Within ML-r2SCAN+rVV10, Cs7NbBi4SCl22 [P21] is found to have a hole effective mass of 2.28 mₑ.
hexagonal Sr<sub>3</sub>PbSe<sub>4</sub>O<sub>16</sub> [P6<sub>3</sub>/mmc, no. 194] was studied in ML-DFT (r2SCAN), where its hole effective mass equals 4.5 mₑ.
Within ML-DFT (r2SCAN), monoclinic Pt<sub>3</sub>Mo<sub>2</sub>Mg<sub>2</sub>NaO<sub>14</sub> [P2/m, no. 10] is found to have a hole effective mass of 2.55 mₑ.
tetragonal Ga<sub>8</sub>InFr<sub>3</sub> [I-4m2, no. 119] was studied in ML-DFT (r2SCAN), where its hole effective mass equals 0.255 mₑ.